# ML estimates for materials that may not exist

[ML-DFT (r2SCAN)] Mg2AgAl3 (Pmm2), (122) surface: surface formation energy = 0.82 J/m2